Machine-learning estimates, not calculations

{"compound": "MoC(10-10)/ScPt3(110) junction", "method": "estimated r2SCAN+rVV10", "work of separation W_sep [J m-2]": 4.48}
{"compound": "TaNi2(112)/Ta(100) junction", "method": "estimated r2SCAN+rVV10", "work of separation W_sep [J m-2]": 4.86}
{"compound": "Pm-3n Nb3Pt(100) on Fd-3m MgIn2S4(100)", "method": "estimated r2SCAN+rVV10", "remark": "this method failed a lab check: work of separation", "work of separation W_sep [J m-2]": 3.09}
{"compound": "film of Mg(0001) on Hf-ended HfB2(0001)", "method": "estimated r2SCAN+rVV10", "remark": "this method has passed no lab check, and failed one on pairs that react", "work of separation W_sep [J m-2]": 2.63}
{"compound": "I4/mcm Ta2Ni(101) on P63/mcm Hf5Al3N(10-11)", "method": "estimated r2SCAN+rVV10", "work of separation W_sep [J m-2]": 4.58}
{"compound": "NiAs(10-10)/Ag3PO4(110) junction", "method": "estimated r2SCAN+rVV10", "remark": "this method failed a lab check: work of separation", "work of separation W_sep [J m-2]": 1.15}
{"compound": "ScPd3(111)/WSe2(0001) junction", "method": "estimated r2SCAN+rVV10", "remark": "this method failed a lab check: work of separation", "work of separation W_sep [J m-2]": 1.17}
{"compound": "CuTe(001)/KLaTe2(0001) junction", "method": "estimated r2SCAN+rVV10", "remark": "this method failed a lab check: work of separation", "work of separation W_sep [J m-2]": 0.25}
{"compound": "ThO2(111)/RuSi(100) junction", "method": "estimated r2SCAN+rVV10", "work of separation W_sep [J m-2]": 1.39}
{"compound": "Ti3AlC(100)/TaB2(10-11) junction", "method": "estimated r2SCAN+rVV10", "work of separation W_sep [J m-2]": 3.4}
{"compound": "Fm-3m ZrO2(110) on Pna21 CdP2(100)", "method": "estimated r2SCAN+rVV10", "work of separation W_sep [J m-2]": 0.92}
{"compound": "Bi(01-12)/MoC(11-20) junction", "method": "estimated r2SCAN+rVV10", "work of separation W_sep [J m-2]": 1.98}
{"compound": "Pt2Si(101)/Ba2HfS4(110) junction", "method": "estimated r2SCAN+rVV10", "remark": "this method failed a lab check: work of separation", "work of separation W_sep [J m-2]": 1.13}
{"compound": "LaNi2(100)/Sr2Si(001) junction", "method": "estimated r2SCAN+rVV10", "remark": "this method failed a lab check: work of separation", "work of separation W_sep [J m-2]": 1.78}
{"compound": "FeNi3(110)/TeO3(0001) junction", "method": "estimated r2SCAN+rVV10", "remark": "this method failed a lab check: work of separation", "work of separation W_sep [J m-2]": 4.35}
{"compound": "BiFeO3(11-20)/rhombohedral LaAlO3(11-20) junction", "method": "estimated r2SCAN+rVV10", "work of separation W_sep [J m-2]": 3.34}
{"compound": "FeCo(110)/CrO2(100) junction", "method": "estimated r2SCAN+rVV10", "work of separation W_sep [J m-2]": 1.9}
{"compound": "Cu(111)/MgAg(111) junction", "method": "estimated r2SCAN+rVV10", "work of separation W_sep [J m-2]": 2.33}
{"compound": "Ir(110)/ScVO4(110) junction", "method": "estimated r2SCAN+rVV10", "remark": "this method failed a lab check: work of separation", "work of separation W_sep [J m-2]": 1.43}
{"compound": "Ni3N(10-11)/Li2PdO2(001) junction", "method": "estimated r2SCAN+rVV10", "remark": "this method failed a lab check: work of separation", "work of separation W_sep [J m-2]": 1.59}
{"compound": "RuP2(010)/Ca2ZnN2(001) junction", "method": "estimated r2SCAN+rVV10", "work of separation W_sep [J m-2]": 0.84}
{"compound": "PrB6(111)/Cu3Ge(100) junction", "method": "estimated r2SCAN+rVV10", "work of separation W_sep [J m-2]": 1.78}
{"compound": "Ba2CaWO6(001)/AlO2H(100) junction", "method": "estimated r2SCAN+rVV10", "work of separation W_sep [J m-2]": 1.19}
{"compound": "I4/mmm Pt2Si(101) on Cmcm HfSi2(021)", "method": "estimated r2SCAN+rVV10", "work of separation W_sep [J m-2]": 2.5}